Estimates, from a fitted model

Columns: ML-estimated band-gap energy [eV]; ML-estimated linear thermal expansion coefficient [10⁻⁶/K]; ML-estimated volume per atom [Å³]; ML-estimated static dielectric constant
NaGdTe2 (R-3m) | 2.14 19 32 14.8
Ge3PdSe8 | 1.51 11 26 10.7
LaSiO | 0.75 11 19.8 21.4
Ca2AsH | 1.51 18 22 15.8
Ba5Sn2O9 | 3.72 11 17.1 18.6
Se3TiY | 0.45 14 23 20.2
Pb0.9In0.1Te0.5Se0.35S0.15 | 0.43 19 31 182
ZnGa4As4S (R3m) | 1.61 7.0 22 12.3
HfAgBiS4 | 1.31 11 23 42.0
Tb3NdSe6 (Pnnm) | 1.51 13 26 19.2
B5CaLiO9 (P2_1/c) | 6.71 14 9.8 7.0
RbSbTe1.19Se0.81 | 0.83 27 36 23.1
As1.98In0.02Se3 | 1.86 23 26 13.2
Sn0.92Ge0.08P | 0.70 14 23 27.6
Ag2SrSn0.6Si0.4Te4 | 0.88 18 31 15.8
Ba2MgO3 | 4.97 14 17.7 17.4